Predictions of a model fitted to DFT for real and hypothetical materials (not simulated directly)

ML-r²SCANh predicts that monoclinic KNaLi₄B₂O₆ (P2₁/c, monoclinic) (remark: without LO-TO splitting) has an ω_max(Γ) of 1342 cm^-1.
ML-r²SCAN with HSE06 band edges predicts that ErGa₃/ZnS(110) (remark: this method failed a lab check; 4f levels left out) has an n-SBH of 1.06 eV.
ML-r²SCAN+rVV10 with HSE06 band edges predicts that ZrTe₃(001) on an AgGaSe₂(110) substrate (remark: this method failed a lab check) has an n-SBH of 0.62 eV.
ML-r²SCAN+rVV10 gives triclinic C₁₃H₁₈N₄S (P-1, triclinic) an electron effective mass of 6.0 m0.
ML-HSE06 hybrid DFT gives triclinic gadolinium nickel bismuth oxide GdNi₈BiO₁₀ (P-1, triclinic) (remark: without LO-TO splitting) an ω_max(Γ) of 625 cm^-1.
an ML model of a dielectric-dependent hybrid+SOC predicts that β-(AlₓIn₁₋ₓ)₂O₃ (x = 0.75)/β-Al₀.₇₅In₀.₅Ga₀.₇₅O₃, strained to β-Al₀.₂₅Ga₁.₇₅O₃ (−201) (remark: this method failed a lab check) has a band offset CBM(β-Al₀.₇₅In₀.₅Ga₀.₇₅O₃) − CBM(β-Al₁.₅In₀.₅O₃) of -0.81 eV.
ML-r²SCAN+rVV10 with HSE06 band edges gives SnO₂(110) on a MoSe₂(0001) substrate a band offset VBM(SnO₂) − VBM(MoSe₂) of -3.06 eV.
ML-r²SCAN+U gives tetragonal lead nickel copper oxide Pb₁₄NiCuO₁₆ (P4/mmm, tetragonal) (remark: without LO-TO splitting) an ω_max(Γ) of 586 cm^-1.
ML-r2SCAN meta-GGA predicts that orthorhombic BaMg₂In₄ intermetallic (Cmmm, orthorhombic) has a B_0 of 36.8 GPa.
ML-r²SCAN+rVV10 gives trigonal Cu₃AsP (P-3m1, trigonal) a plasma frequency ω_p of 5.65 eV.
ML-HSE06 hybrid DFT gives monoclinic Cu₃SnGe₈Te₈S₄ (Pm, monoclinic) a formation energy from the elements of -0.14 eV atom⁻¹.
ML-r2SCAN meta-GGA gives the (110) surface of CaCu3Zn2 (Pbcn) a N adsorption energy (r2SCAN) of -0.21 eV.
ML-r²SCAN+rVV10 predicts that orthorhombic Ba₄SmZr₃TaO₁₄ (P222, orthorhombic) has a B_0 of 161 GPa.
ML-r2SCAN meta-GGA gives a-HfO₂ with a crystalline OsTa metal gate (remark: a learned potential made the glass) an unrelaxed work of separation of 3.67 J/m^2.
ML-r2SCAN meta-GGA gives Br in Ag at 700 K a ΔG_seg at grain boundaries of -0.51 eV.
ML-r²SCAN+rVV10 gives Na3HoCl6 (P21/c) a shear modulus of 12.5 GPa.
ML-r²SCAN with HSE06's shift gives amorphous La₀.₈Sr₀.₂Ox (remark: a learned potential made the glass; this method failed a lab check) a predicted optical band gap (Tauc) of 4.67 eV.
ML-r²SCAN with HSE06 band edges predicts that V_O in rhombohedral NiGeO₃ (R-3m, rhombohedral) (remark: further charges may be stable) has a (+1/0) CTL above the VBM of 2.06 eV.
ML-r²SCAN+rVV10 gives a ZrSiSe contact to ML SnSe an unrelaxed work of separation W_sep of 0.38 J/m^2.
ML-r²SCAN+U and HSE06 predicts that orthorhombic vanadium oxide VO₂ (Pbca, orthorhombic) has a total (electronic + ionic) dielectric constant of 27.3.
ML-r²SCAN with HSE06's shift predicts that amorphous Se₀.₅As₀.₂₈In₀.₂₂ (remark: a learned potential made the glass; this method failed a lab check) has a predicted optical band gap (Tauc) of 1.28 eV.
ML-r²SCAN+rVV10 with HSE06 band edges predicts that F_Se in orthorhombic CsP₂Se₃ (Pnma, orthorhombic) (remark: further charges may be stable) has a (+1/0) CTL above the VBM of 1.32 eV.
ML-r2SCAN meta-GGA predicts that tetragonal SbV₂ (I4/mmm, tetragonal) has a predicted band gap of 0.00 eV.
ML-r²SCAN+rVV10 gives bilayer V2NTe2 (remark: this method failed a lab check) an ideal work of separation of 0.359 J/m^2.
ML-HSE06+SOC predicts that In₀.₅₆₂₅Al₀.₁₈₇₅Ga₀.₂₅As/InAs₀.₁₂₅P₀.₇₅Sb₀.₁₂₅, strained to GaSb (110) (remark: this method failed a lab check) has a band offset VBM(In₀.₅₆₂₅Al₀.₁₈₇₅Ga₀.₂₅As) − VBM(InAs₀.₁₂₅P₀.₇₅Sb₀.₁₂₅) of 0.07 eV.
ML-r2SCAN meta-GGA predicts that monoclinic aluminum vanadium carbide Al₂V₄C₅ (C2/m, monoclinic) has a Drude plasma frequency calculated with r2SCAN of 2.83 eV.
ML-r2SCAN meta-GGA gives amorphous HfTiOx (Hf:Ti = 91:9) (remark: a learned potential made the glass) an ε(0) of 19.9.
ML-r²SCAN+rVV10 gives amorphous Y₀.₄₂Al₀.₃Hf₀.₁₅Ta₀.₁₃O₁.₇₁ (remark: a learned potential made the glass) a Young's modulus of 126 GPa.
ML-HSE06 hybrid DFT predicts that Ba2SnOF6 (Cc) has an optical dielectric constant of 2.44.
ML-r²SCAN+D3 predicts that amorphous S₀.₄₅As₀.₃₅Sb₀.₁₄Ge₀.₀₆ (remark: a learned potential made the glass) has an E_form of -0.09 eV atom⁻¹.
ML-r2SCAN meta-GGA gives a dilute Fe solute in β-Ca an E_sol relative to the pure solute element of 1.31 eV.
ML-r²SCAN with HSE06 band edges predicts that La_Ra in trigonal radium magnesium arsenide RaMg₅As₄ (P-3m1, trigonal) (remark: further charges may be stable) has a (+1/0) CTL above the VBM of 1.35 eV.